Estimates, from a fitted model

For each compound: ML-estimated formation enthalpy per atom [eV/atom]; ML-estimated melting temperature T_m [K]; ML-estimated θ_D [K]; ML-estimated highest Raman-active frequency [cm^-1]
Br4 Cs1 Rh1 = -1.1 722 118 258
TeBrCl = -0.42 466 135 286
Ho3 O15 S6 Sb11 = -1.7 1109 256 624
Cl2 Li1 Tl1 = -1.5 633 164 215
Cr1 Dy4 Mo12 = 0.03 2043 316 316
Li1 Sn2 = -0.25 669 209 232
Cd3 Mg1 Se9 Tb6 Te4 = -1.6 1532 190 239
Cd2 Ga3 I13 = -0.64 585 116 217
Bi2Se2.37Te0.63 = -0.26 951 176 165
NiPbW3O3F18 = -2.4 672 219 982
Ce1 Pt3 = -0.9 1938 225 171
magnesium diazide (Fddd, No. 70) = 0.21 599 394 2333
Bi1 Si3 (Pm-3n, No. 223) = 0.11 894 266 445
RbCa4Yb3O9 = -3.4 2309 417 613
indium trichloride = -1.4 681 166 309
Gd2 N1 O5 = -2.7 1700 355 1230
C3 N6 Pr2 = -0.8 1328 374 2110
W0.94Pd1.06 = -0.04 2108 367 225
Cu2 Mg1 O7 Si2 = -2.4 1650 546 1030
Rh2 Ta1 = -0.55 2083 315 252
Br1 Mo2 O12 Sb1 Ta2 = -2.2 1308 285 990
Na2PtI4 = -0.9 702 118 206
Gd2 N1 S2 = -2.1 1926 278 499
F11 Fe2 Na2 Ta1 = -3.0 991 337 631